Machine-learning estimates, not calculations

I4/mcm Mo5Si3(100) on Fm-3m NaF(100) by ML-predicted r2SCAN+rVV10 (remark: this method failed a lab check: work of separation) => ideal work of separation 0.65 J/m2